# ML estimates for real and hypothetical materials (not first-principles results)

At the ML-r²SCAN+U level, SrV2MoO8 (space group C2/m) shows a mean electron effective mass of 3.4 electron masses.
According to ML-r2SCAN meta-GGA, Sr3LaCrIrO9 (space group Cc) has a mean electron effective mass of 7.1 electron masses.
According to ML-r²SCAN+U+rVV10, Tl3AgCd2Cl8 (space group P-3m1) has a mean electron effective mass of 0.66 electron masses.
According to ML-HSE06 with spin-orbit coupling where it matters, over all directions, AgBe2AlTe4 (space group I-4) has a mean electron effective mass of 0.39 electron masses.
At the ML-r2SCAN meta-GGA level, LiInP2Se6 (space group Fdd2) shows a mean electron effective mass of 0.62 electron masses.
At the ML-r2SCAN meta-GGA level, Na2GeP2 (space group Ibam) shows a mean electron effective mass of 0.82 electron masses.
At the ML-r²SCAN+rVV10 level, Sr7H20C12N4O8 (space group P-4) shows a mean electron effective mass of 2.52 electron masses.
According to ML-r²SCAN+rVV10, NaErP2S6 (space group P-1) has a mean electron effective mass of 1.16 electron masses.
According to ML-r2SCAN meta-GGA, Rb2Li4S3 (space group C2/m) has a mean electron effective mass of 0.45 electron masses.
According to ML-r²SCAN+rVV10, Au3TaSe4 (space group P-43m) has a mean electron effective mass of 0.196 electron masses.
According to ML-r²SCAN+rVV10, C6H8BCaN4 (space group Cmc21) has a mean electron effective mass of 4.1 electron masses.
According to ML-r²SCAN+rVV10, C15H19BBr2Fe (space group P1) has a mean electron effective mass of 10.4 electron masses.
At the ML-r2SCAN meta-GGA level, KNaTe2H2O2F8 (space group P21/c) shows a mean electron effective mass of 3.2 electron masses.
According to ML-r2SCAN meta-GGA, Na10LaGe4O15 (space group P-4m2) has a mean electron effective mass of 2.13 electron masses.
According to ML-r²SCAN+rVV10, LiNdS2 (space group P21/c) has a mean electron effective mass of 0.65 electron masses.
At the ML-r²SCAN+rVV10 level, Ag3BiSbBr8F3 (space group R3m) shows a mean electron effective mass of 0.85 electron masses.
According to ML-r²SCAN+rVV10, In5ICl4 (space group I4/m) has a mean electron effective mass of 0.39 electron masses.
At the ML-r2SCAN meta-GGA level, KInSb4 (space group C2) shows a mean electron effective mass of 0.28 electron masses.
At the ML-r2SCAN meta-GGA level, CaSb2O4 (space group Fd-3m) shows a mean electron effective mass of 1.02 electron masses.
According to ML-r2SCAN meta-GGA, Rb2TiF8 (space group C2/m) has a mean electron effective mass of 25.8 electron masses.
According to ML-HSE06 with spin-orbit coupling where it matters, over all directions, Te4W4S3O21 (space group R3m) has a mean electron effective mass of 2.73 electron masses.
At the ML-r2SCAN meta-GGA level, CaMg3GeN4 (space group Cm) shows a mean electron effective mass of 0.263 electron masses.
According to ML-r²SCAN+rVV10, BeReON2H (space group R3m) has a mean electron effective mass of 0.59 electron masses.
At the ML-r²SCAN+rVV10 level, C14H26N2O10 (space group P1) shows a mean electron effective mass of 6.9 electron masses.
According to ML-r2SCAN meta-GGA, KNaYb2Ag2F14 (space group I4/mmm) has a mean electron effective mass of 13.8 electron masses.
According to ML-r2SCAN meta-GGA, TlCoRhSe3 (space group P21/m) has a mean electron effective mass of 1.48 electron masses.
At the ML-r²SCAN+rVV10 level, CSO3BrF3 (space group P21/c) shows a mean electron effective mass of 7.8 electron masses.
At the ML-r²SCAN+U level, BeLa2Fe2O7 (space group I4mm) shows a mean electron effective mass of 14.4 electron masses.
At the ML-r²SCAN+rVV10 level, BaCuInSe3 (space group P-1) shows a mean electron effective mass of 0.230 electron masses.
According to ML-r²SCAN+rVV10, Na2CeTl2In6S16 (space group P21/c) has a mean electron effective mass of 18.2 electron masses.
According to ML-r2SCAN meta-GGA, LiGeSe2 (space group P21/c) has a mean electron effective mass of 0.56 electron masses.
According to ML-r2SCAN meta-GGA, Na7O2At3 (space group I4/mmm) has a mean electron effective mass of 0.259 electron masses.